# Predictions of a model fitted to DFT for materials that may not exist (not calculations)

With an ML model of an optimally tuned hybrid with spin-orbit coupling, we obtain for Zn₄Cd₂In₃Ag₃S₁₂ [P2₁2₁2₁, #19] a predicted band gap of 2.41 eV.